Surrogate-model predictions

## Si, substitutional Pd atom adjacent to C at an interstitial site
surrogate HSE06 results
remark: shallow levels aren't counted
transition level above valence band (0/-1): 0.75 eV

## GaP, N at the P position adjacent to Mn at an interstitial site
ML-predicted HSE06 results
remark: shallow levels aren't counted
transition level above valence band (+1/0): 1.33 eV

## alpha-Al$_2$O$_3$, I at the O position adjacent to Sn at the Al position
estimated HSE06 results
remark: shallow levels aren't counted
transition level above valence band (+2/0): 5.11 eV

## monoclinic HfO$_2$, B at the Hf position adjacent to C at the O position
ML-HSE06 results
remark: shallow levels aren't counted
transition level above valence band (+1/-3): 3.73 eV

## h-BN (P6$_3$/mmc), In at the B position adjacent to K at the B position
ML-HSE06 results
remark: shallow levels aren't counted
transition level above valence band (-1/-2): 3.17 eV

## 4H-SiC, Cl at the C position adjacent to Pd at the Si position
estimated HSE06 results
remark: shallow levels aren't counted
transition level above valence band (0/-1): 2.77 eV

## wurtzite AlN (P63mc), Fe on Al's site next to Zn on Al's site
estimated HSE06 results
remark: shallow levels aren't counted
transition level above valence band (-1/-2): 3.99 eV

## rhombohedral LaAlO3 (R-3c), C on O's site next to Ge on La's site
ML-estimated HSE06 results
remark: shallow levels aren't counted
transition level above valence band (+1/0): 2.92 eV

## alpha-quartz SiO2 (P3221), interstitial C next to interstitial Li
ML-predicted HSE06 results
remark: shallow levels aren't counted
transition level above valence band (+3/+2): 1.07 eV

## monoclinic Ga$_2$O$_3$, Mo at the Ga position adjacent to Zn at the Ga position
estimated HSE06 results
remark: shallow levels aren't counted
transition level above valence band (0/-1): 3.6 eV

## C (Fd-3m), Ga on C's site next to Mg on C's site
ML-HSE06 results
remark: shallow levels aren't counted
transition level above valence band (0/-1): 1.68 eV

## ZnGaInO$_4$ (P2/m), Ca at the Ga position adjacent to Sc at the In position, alloy with ordered site occupancy
ML-estimated HSE06 results
remark: shallow levels aren't counted
transition level above valence band (0/-1): 0.58 eV

## Ge, substitutional In atom adjacent to N at an interstitial site
ML-predicted HSE06 results
remark: shallow levels aren't counted
transition level above valence band (0/-1): 0.66 eV

## cubic Sc$_2$O$_3$ (Ia$\bar{3}$), Ge at the Sc position adjacent to Zr at the Sc position
ML-predicted HSE06 results
remark: shallow levels aren't counted
transition level above valence band (0/-2): 5.12 eV

## monoclinic ZrO2 (P21/c), S on O's site next to interstitial Be
estimated HSE06 results
remark: shallow levels aren't counted
transition level above valence band (+6/+4): 1.11 eV

## MgO, Fe at the Mg position adjacent to a Mg-site vacancy
ML-predicted HSE06 results
remark: shallow levels aren't counted
transition level above valence band (+2/+1): 0.06 eV